| Compound | Space group | Theory | Magnitude of the hydrostatic piezoelectric strain constant [pC/N] |
|---|---|---|---|
| lithium calcium nickel oxide Li2CaNiO3 | R3m, No. 160 | ML-r2SCAN and HSE06 | 0.96 |
| Lu3WO6(BO3) | P63 | ML-r²SCAN | 2.64 |
| AgGdMgWO6 | P2_1, No. 4 | ML-r2SCAN and HSE06 | 3.43 |
| manganese hafnium oxide MnHfO4 | I-4, No. 82 | ML-r²SCAN | 0.03 |
| GdAlCO | P6_3mc, No. 186 | ML-r²SCAN | 1.70 |
| MgSiTeO6 | P312 | ML-r2SCAN and HSE06 | 0.00 |
| ordered Hf0.5Ti0.5O2 | P1, No. 1 | ML-r²SCAN | 4.57 |
| cobalt manganese aluminum oxide CoMn2AlO4 | Cm, No. 8 | ML-r2SCAN+U and HSE06 | 1.66 |